Rough figures, taken from calculations and perturbed at random

{"compound": "diamond cubic Si", "space_group": "Fd-3m", "system": "Pt_Si substitutional defect and the Li interstitial side by side", "method": "approximate HSE06", "energy released by the reaction Pt_Si(-1) + Li_i(+1) + e⁻ → Pt_Si–Li_i(-1) [eV]": 0.97}
{"compound": "HfZrO4", "space_group": "Pc", "system": "Sr replacing a Hf atom next to Sr on the Hf site, an ordered alloy", "method": "approximate HSE06", "remark": "the host may rearrange around Sr_Hf–Sr_Hf(+1); a lower state of Sr_Hf–Sr_Hf(+1) may be missing; the host may rearrange around Sr_Hf–Sr_Hf(0)", "thermodynamic charge transition level (+1/0) from the valence band [eV]": 0.44}
{"compound": "β-Ga2O3", "system": "complex of a C_O substitution and Cl at an O site", "method": "approximate HSE06", "charge-neutral pair binding energy [eV]": 0.63}
{"compound": "InGaZnO4", "system": "diffusing La interstitials carrying total charge +3, ordered crystalline", "method": "approximate r2SCAN", "remark": "In r2SCAN another form that isn't compact lies up to 0.5 eV below the one that the barrier counts from", "migration enthalpy (along [0 1 0]) [eV]": 2.58}
{"compound": "low quartz (SiO2)", "system": "nearest-neighbor pair of a tin atom occupying a silicon site and substitutional aluminum on the silicon sublattice", "method": "approximate HSE06", "fixed-charge binding energy (q = +1) [eV]": -0.16}
{"compound": "θ-Al2O3", "system": "1NN complex of N on the O sublattice with the Mg_Al substitutional defect", "method": "approximate HSE06", "remark": "Mg_Al–N_O(+3) has rearranged away from the named sites; the host may rearrange around Mg_Al–N_O(+3)", "binding energy (positive if they attract) (Mg_Al(0) + N_O(+3) → Mg_Al–N_O(+3)) [eV]": 1.41}
{"compound": "wurtzite AlN", "system": "B_Al substitutional defect as a nearest neighbour of a single B atom replacing Al", "method": "approximate HSE06", "binding energy with the Fermi level at mid-gap [eV]": -0.23}
{"compound": "polar orthorhombic HfO2", "system": "nearest-neighbor pair of nitrogen substituting for oxygen and lanthanum substituting for hafnium", "method": "approximate HSE06", "complex binding energy for total charge 0 [eV]": 0.51}
{"compound": "diamond (C)", "system": "one N atom in place of a host C atom directly beside a single Sn atom replacing C", "method": "approximate HSE06", "binding energy (attraction positive) for N_C(-1) + Sn_C(0) → N_C–Sn_C(-1) [eV]": 2.02}
{"compound": "4H-SiC", "system": "P on C's site next to interstitial H", "method": "approximate HSE06", "binding energy of the +2 complex [eV]": -0.31}
{"compound": "orthorhombic Si2N2O", "system": "nearest-neighbor pair of a missing oxygen atom and nitrogen at an oxygen site", "method": "approximate HSE06", "binding energy of the -2 complex [eV]": -0.39}
{"compound": "HfSiO4", "space_group": "I41/amd", "system": "H_i-H_i pair", "method": "approximate HSE06", "0/-2 thermodynamic level below the CBM [eV]": 1.7}
{"compound": "tetragonal rutile SnO2", "system": "In in place of one Sn atom", "method": "approximate HSE06", "location of ε(+1/0) above the valence band edge [eV]": 0.04}
{"compound": "β-Si3N4", "system": "Hf on Si's site next to Si on N's site", "method": "approximate HSE06", "remark": "Hf_Si–Si_N(+3) may not be converged", "transition level above valence band (+3/+1) [eV]": 1.73}
{"compound": "cubic Y2O3", "space_group": "Ia-3", "system": "one H atom in an interstitial position immediately neighbouring one H atom in an interstitial position", "method": "approximate HSE06", "binding energy (positive if they attract) (Fermi level at the host's own trapped hole's level) [eV]": -0.74}
{"compound": "wurtzite GaN", "system": "Si_Ga-Sn_Ga pair", "method": "approximate HSE06", "binding energy for all-neutral constituents [eV]": -0.27}
{"compound": "hcp Ti", "system": "Mn_Ti with a neighbouring V_Ti", "method": "approximate r2SCAN", "long-range migration barrier (within the (0 0 1) plane) [eV]": 0.57}
{"compound": "litharge-type SnO", "system": "F substituting for O in the first coordination shell of K occupying one Sn site", "method": "approximate HSE06", "neutral-state association energy [eV]": 1.11}
{"compound": "zinc-blende CdTe", "space_group": "F-43m", "system": "complex of a single Cl atom replacing Te and Ga occupying one Cd site at nearest-neighbour separation", "method": "approximate HSE06", "binding energy of the complex formed via Cl_Te(+1) + Ga_Cd(+1) + 2 e⁻ → Cl_Te–Ga_Cd(0) [eV]": 0.43}
{"compound": "ZB InP", "system": "1NN complex of S occupying one P site with the In vacancy", "method": "approximate HSE06", "remark": "S_P–v_In(+4) can rearrange into a lower defect; the host may rearrange around S_P–v_In(+4); S_P–v_In(+1) can rearrange into a lower defect; S_P–v_In can rearrange into a lower defect; at or just beyond a band edge in HSE06", "+4/+1 thermodynamic level (from VBM) [eV]": -0.62}
{"compound": "α-Ge", "system": "H_i defect as a nearest neighbour of substitutional N on the Ge site", "method": "approximate HSE06", "remark": "N_Ge–H_i(-1) may not be converged", "transition level above valence band (0/-1) [eV]": 0.53}